Calculated results with some random noise added

crystal, symmetry, case, theory, remark, result
zinc-blende CdTe, F-43m, Cd vacancy and Ag substituting for Cd on neighbouring sites, approximate HSE06, Ag_Cd–v_Cd can rearrange into a lower defect, charge-neutral pair binding energy -0.26 eV
α-Al2O3, -, C_Al substitution next to Hf on the Al site, approximate HSE06, C_Al–Hf_Al(-3) has rearranged away from the named sites; the host may rearrange around C_Al–Hf_Al(-3); the host may rearrange around C_Al(-3), pair binding energy (C_Al(-3) + Hf_Al(0) → C_Al–Hf_Al(-3)) 3.19 eV
bixbyite In2O3, -, Mo_In-O_i pair, approximate HSE06, -, "binding energy, neutral complex from neutral partners 2.58 eV"
monoclinic HfO2, -, Lu on Hf's site next to Sc on Hf's site, approximate HSE06, -, neutral-state association energy 1.05 eV
diamond, -, Al on C's site next to interstitial C, approximate HSE06, the host may rearrange around Al_C–C_i(-3), reaction energy gain for Al_C(-1) + C_i(-2) → Al_C–C_i(-3) 2.23 eV
germanium, -, Ge vacancy beside a Si_Ge substitution, approximate HSE06, -, stabilization energy of the pair in Si_Ge(0) + v_Ge(-3) → Si_Ge–v_Ge(-3) 0.31 eV
beta-Ga2O3, C2/m, F_O-Hf_Ga pair, approximate HSE06, -, binding energy associated with F_O(+1) + Hf_Ga(+1) → F_O–Hf_Ga(+2) -0.76 eV
wurtzite AlN, P63mc, B on Al's site next to Ge on Al's site, approximate HSE06, -, binding energy evaluated at the conduction band's bottom 0.5 eV